ML-r2SCAN+rVV10 predicts that a-Ag$_{17}$Ge$_{13}$Te$_{37}$S$_{33}$ (at.%) (remark: a learned potential made the glass) has a modulus of elasticity of 28 GPa. ML-r2SCAN+rVV10 predicts that U2SbTe [P4/mmm] has a bulk modulus B of 65 GPa. ML-r2SCAN predicts that a neutral Au vacancy in Mn3Al4Au5 [Cm] (Au-rich) has a formation energy E$_{f}$ of 1.0 eV. ML-HSE06 gives the (122) Bi$_{4}$(As$_{2}$Se$_{6}$)$_{3}$ surface [#2] (from the bulk band edges) an IP of 5.8 eV. an ML model of a dielectric-dependent hybrid+SOC gives the LaAl$_{x}$Y$_{1-x}$O$_{3}$ (x = 0.25)/KTaO$_{3}$ interface, strained to BaSn$_{0.5}$Ge$_{0.5}$O$_{3}$ (001) (remark: this method failed a lab check) a valence band discontinuity ΔE$_{v}$ (positive if higher in LaAl$_{0.25}$Y$_{0.75}$O$_{3}$) of 0.0 eV. ML-r2SCAN+U gives CuMgNi2O4 [I4/mmm] an estimated electronic band gap of 0.5 eV. ML-r2SCAN+rVV10 predicts that a-Ge$_{26}$Te$_{36}$S$_{38}$ (at.%) (remark: a learned potential made the glass) has a formation energy per atom of -0.1 eV per atom. ML-r2SCAN gives Sc$_{4}$Ga$_{5}$ [#139] a modulus of elasticity in shear of 45 GPa. ML-r2SCAN predicts that a-(SiO$_{2}$)$_{0.862}$(Sc$_{2}$O$_{3}$)$_{0.064}$(MgO)$_{0.074}$ (remark: a learned potential made the glass) has a formation energy per atom of -3.0 eV per atom. ML-HSE06+SOC predicts that the Ge$_{1-x}$Sn$_{x}$ (x = 0.0625)/Si$_{1-x}$Ge$_{x}$ (x = 0.53125) interface, strained to Si$_{0.3125}$Ge$_{0.6875}$ (001) (remark: this method failed a lab check) has a conduction band discontinuity ΔE$_{c}$ (positive if higher in Si$_{0.46875}$Ge$_{0.53125}$) of -0.2 eV. ML-HSE06 gives N on Ga's site in ZnGaGeN3 [C222] (remark: further charges may be stable) a donor level (0/+) above E$_{v}$ of 1.8 eV. ML-r2SCAN+rVV10 predicts that a Fe$_{2}$B(101)/Rb$_{2}$PbCl$_{6}$(110) stack (remark: this method failed a lab check) has a work of separation W$_{sep}$ of 1.6 J m-2.